Estimates, from a fitted model

# ML-estimated volume per atom V₀ [Å³]
KCa2Ta0.1Nb2.9O10, 13.80
Ag5Te2F, 20.7
NiF4NSbO4, 13.24
Ag3V5H24O26, 9.68
RbSbSe2O9, 15.72
Na3LaSe2O9, 14.18
LuCuTe2BrO6, 16.76
Nd2P3H3O9, 12.54
Sr6Lu2W3O18, 13.53
Ti0.7Hf0.3O2, 10.94
Ca3O20B6, 11.13
GdH6Br3O9, 12.70
HAuSF10, 13.63
BaTePdN (space group P4/nmm), 24.2
Ca2Al4FeGe2, 19.39
TbCo4Ge, 14.08
SrMgV6Co2O19, 12.92
Cs5TlO4, 27.2
CCeO5Rb, 14.99
Tm2MgNi2, 19.71
H10C2Br2ON4Se2, 13.05
Na2MnZnHo6N6O2, 14.11
Na3Mn2PO6, 12.19
TlZrIr2Bi2, 22.3